Estimates from a network trained on simulations for real and hypothetical materials

Ca2W4InGe3 (P-4m2) was studied in ML-r2SCAN meta-GGA, where its volume-specific absorption cross-section σ_abs/V of a small sphere in H₂O (700–1350 nm) equals 4.80 μm²/μm³. LiLaSe2 (R-3m) (at 300 K) was studied in ML-r2SCAN meta-GGA, where its thermal diffusivity due to phonons equals 1.19 mm²/s. Al3 La1 Te6 (P4/ncc) was studied in ML-r2SCAN+SOC, where its r2SCAN gap with SOC equals 1.40 eV. O7 Sn2 Tl2 (I41/amd) was studied in ML-r2SCAN+U shifted to the HSE06 gap, where its predicted absorption onset relative to the band gap equals 0.844 eV.